Output of a DFT surrogate for real and hypothetical materials.

* CaPd4Si2 in Cmmm: ML-r²SCAN, from the Fermi surface average plasma frequency ω<sub>p</sub> 5.06 eV